BaLaCu₂O₅ (P4/mmm)
functional: ML-DFT (r2SCAN)
estimated energy band gap: 0.00 eV

Ga₄SnC₄ (P6₃mc), absolute temperature 300 K
functional: ML-DFT (r2SCAN)
kL (no isotope scattering): 19.7 W m⁻¹ K⁻¹

CaNbZn6 (Pmna), (010) surface
functional: ML-DFT (r2SCAN)
work function: 3.74 eV

(100) SrPtAgAl₅ surface (Imm2)
functional: an ML model of the study of adsorption in HSE06 (starting from r2SCAN's structures)
ΔE_Cl* (HSE06): -2.01 eV

C16H12FIO2S (P-1)
functional: ML-HSE06+D3
formation energy from the elements: -0.12 eV atom⁻¹

Li₂₀Be₂Hg₃Ge₁₀Te₁₀Se₂₅ (Cc)
functional: an ML model of an optimally tuned hybrid with spin-orbit coupling
estimated energy band gap: 2.55 eV

amorphous 84TiO₂–16ZnO (mol%)
functional: ML-r2SCAN+rVV10
remark: a learned potential made the glass
dens.: 4.14 g/cc

ZnBeO₂ (I4̄2d)
functional: ML-r2SCAN+rVV10
directionally averaged lattice thermal conductivity κl at 300 K for a monoisotopic composition (Peierls–Boltzmann equation, r2SCAN): 27.8 W m⁻¹ K⁻¹

Mg₂GeS₃ (P3̄m1)
functional: ML-hybrid DFT (HSE06)
estimated energy band gap: 1.78 eV

MgInGaO₄ (P4₁22)
functional: ML-DFT (r2SCAN)
me*: 0.28 m₀

GeCrF₄ (P4̄m2)
functional: ML-hybrid DFT (HSE06)
high-frequency dielectric constant ε∞: 2.68

amorphous Si48Al44Ca8 oxynitride with 64% N
functional: ML-r2SCAN+rVV10
remark: a learned potential made the glass
Young's modulus: 185 GPa

Y2Lu2W3N10 (P63/mcm)
functional: ML-DFT (r2SCAN)
remark: without LO-TO splitting
highest Γ-point phonon frequency: 998 1/cm

TiPd₂Sc₂ (I4/mmm)
functional: ML-DFT (r2SCAN)
plasma frequency: 3.94 eV

MnNiGe2F10 (Cc)
functional: ML-r2SCAN+U
remark: without LO-TO splitting
highest Γ-point phonon frequency: 642 1/cm

MgPd₆In₅ (Cmmm)
functional: ML-DFT (r2SCAN)
plasma frequency: 7.09 eV